{"compound": "(01-15)-oriented Co₇Fe₈Mn₉Si₇C surface", "space_group": "R-3m, rhombohedral", "method": "ML-DFT (r2SCAN)", "workfunction [eV]": 4.3}
{"compound": "titanium niobium phosphide Ti₃NbP₃", "space_group": "Pm-3m, cubic", "system": "(111) slab", "method": "ML-DFT (r2SCAN)", "workfunction [eV]": 4.2}
{"compound": "RbMnCl3", "space_group": "P63cm", "method": "ML-r²SCAN+U+rVV10", "average electron effective mass [mₑ]": 13}
{"compound": "NiCo₂Ga₄YBa₅", "space_group": "C222, orthorhombic", "method": "ML-r²SCAN, from the Fermi surface", "mean free-carrier plasma frequency ω_pl [eV]": 1.7}